Machine-learning estimates, not calculations

When the nearest-neighbour configuration of the Cu_i defect and O on the Hf sublattice in monoclinic HfO2 in P21/c is calculated with estimated HSE06, the complex binding energy, O_Hf(+1) + Cu_i(+2) → O_Hf–Cu_i(+3) is 0.72 eV. When the S_O-Sn_Al complex in α-Al2O3 is calculated with surrogate HSE06, the defect-pair binding energy for S_O(0) + Sn_Al(+1) → S_O–Sn_Al(+1) is 0.41 eV. When a nearest-neighbor pair of an extra, interstitial nitrogen atom and a beryllium atom occupying a silicon site in 4H-SiC in P63mc is calculated with ML-predicted HSE06, the binding energy (positive if they attract) (Be_Si(0) + N_i(+1) → Be_Si–N_i(+1)) is 3.28 eV. When interstitial Fe in the first coordination shell of the Li-on-Al substitution in w-AlN is calculated with ML-HSE06, the binding energy (positive if they attract) (Li_Al(-1) + Fe_i(+2) → Li_Al–Fe_i(+1)) is 3.01 eV. We ran ML-predicted HSE06 on the 1NN complex of the Li_Zr substitutional defect with Be occupying one Zr site in monoclinic ZrO2 in P21/c and found that its energy released by the reaction Be_Zr(0) + Li_Zr(0) → Be_Zr–Li_Zr(0) is 1.53 eV. We ran estimated HSE06 on a single Sr atom replacing Hf with one Zn atom in place of a host Zr atom as its nearest neighbour in Hf0.5Zr0.5O2 in hafnia's polar orthorhombic form, with Hf and Zr in alternate (001) planes and found that its binding energy when E_F lies at the conduction band's bottom is -0.48 eV. When a nearest-neighbor pair of interstitial Mn and Al in place of one Ga atom in beta-Ga2O3 in C2/m is calculated with ML-predicted HSE06, the binding energy of the complex formed via Al_Ga(0) + Mn_i(+3) → Al_Ga–Mn_i(+3) is 0.03 eV. When an extra, interstitial nitrogen atom paired with an extra, interstitial nitrogen atom in germanium is calculated with ML-predicted HSE06, the binding energy (positive if they attract) (between neutral defects) is 2.8 eV.